Please note that all values here are machine-learned estimates of the indicated method's results, not actual calculations or measurements. Some random noise has been added.

Applied to an extra chlorine atom between lattice sites at the interface that Si (110) forms with FeCo2Si (Heusler type) (remark: an idealized interface), estimated r2SCAN gives the bulk-to-interface segregation energy as -4.28 eV.
We report the estimated r2SCAN bulk-to-interface segregation energy for sulfur on the Ge sublattice at the interface between Sc and Ge (111) (remark: an idealized interface) as -4.1 eV.
For the interfacial segregation energy of germanium occupying one Si site placed at the Ta0.7La0.3O2.2-on-Si (001) interface (remark: an idealized interface; a learned potential made the glass), estimated r2SCAN yields about -0.5 eV.
For a single vanadium interstitial at an interface site in the Pt3Si (cementite type)/SiGe (001) stack (remark: an idealized interface), we find the estimated r2SCAN interface segregation energy (lowest-energy interface site minus semiconductor bulk site) to be -2.4 eV.
Question: For the ZrNi2Ga/SiGe (001) heterointerface hosting substitutional magnesium (remark: an idealized interface), what is the interfacial segregation energy in estimated r2SCAN? Answer: -1.80 eV.
The estimated r2SCAN number for the segregation energy (final minus initial energy as the dopant leaves the semiconductor interior for the best interface site) of carbon at an interstitial site at an interface site in the Ir2Si (Co2Si type)/Ge (110) stack (remark: an idealized interface) is -2.8 eV.
Going by estimated r2SCAN, the segregation energy (negative when the best interface site is more stable than a site inside the semiconductor) for an interstitial tantalum atom at an interface site in the V3Ge (relaxed from COD 1538974)/Si (110) stack (remark: an idealized interface) should be about -2.51 eV.
This section concerns hydrogen at an interstitial site in the interfacial region of Si0.7Ge0.3O2/Si (001) (remark: an idealized interface; a learned potential made the glass), whose interface segregation energy (lowest-energy interface site minus semiconductor bulk site) in estimated r2SCAN is -1.92 eV.
[estimated r2SCAN] The segregation energy (minimum dopant energy over interface sites minus its energy within the semiconductor) for the Y2C/Si (001) heterointerface hosting an extra sulfur atom between lattice sites (remark: an idealized interface) is -3.75 eV.
For the S_Ge substitutional defect at the interface between Lu3Si5 (AlB2 type with ordered vacancies) and Ge (110) (remark: an idealized interface), the interface segregation energy (referenced to the dopant inside the semiconductor, negative if the best interface site attracts it) at the estimated r2SCAN level of theory is -2.2 eV.
The predicted segregation energy for the Ca (fcc)/SiGe (001) heterointerface hosting a single sulfur atom replacing Si (remark: an idealized interface), using estimated r2SCAN, is about -3.6 eV.
